Crystal & Symmetry & Method & Formation energy [eV per atom] \\
\hline
cobalt vanadium oxide CoVO4 & P2_1, No. 4 & ML-r²SCAN+U & -1.77 \\
InTi4Ge2AsO16 & Cmmm, No. 65 & ML-r²SCAN+rVV10 & -2.51 \\
ScTe2O2Cl7 & P-1, No. 2 & ML-r²SCAN+U+rVV10 & -1.45 \\
hafnium antimonide Hf3Sb5 & P6/mmm, No. 191 & ML-r²SCAN+rVV10 & -0.39 \\